Estimated by a model fitted to DFT

BaTiO3(100) [P4mm]/PrScO3(101) [Pnma] interface
functional: ML-r2SCAN+rVV10
work of separation (WoS): 2.5 J m-2

Ni(001) on ScPO4(100) (zircon structure)
functional: ML-r2SCAN+rVV10
remark: this method failed a lab check: a work of adhesion's change between two substrates
interfacial cleavage energy: 0.9 J m-2

CoGe(110) [C2/m]/InN(0001)A [P63mc] interface
functional: ML-r2SCAN+rVV10
remark: this method failed a lab check: work of separation
work of separation (WoS): 2.6 J m-2

In4Se3(010) [Pnnm]/TiPtGe(100) [F-43m] interface
functional: ML-r2SCAN+rVV10
work of separation (WoS): 1 J m-2

Fe(110) [Im-3m]/IrO2(101) [P42/mnm] interface
functional: ML-r2SCAN+rVV10
work of separation (WoS): 4 J m-2

In(101) [I4/mmm]/Ba3MgNb2O9(0001) [P-3m1] interface
functional: ML-r2SCAN+rVV10
remark: this method failed a lab check: work of separation
work of separation (WoS): 1 J m-2

Ga(100) [Cmce]/Pt3Ge2(100) [Pnma] interface
functional: ML-r2SCAN+rVV10
work of separation (WoS): 2.8 J m-2

Ti3O(10-10) [P-31c]/Na(110) [Im-3m] interface
functional: ML-r2SCAN+rVV10
work of separation (WoS): 1 J m-2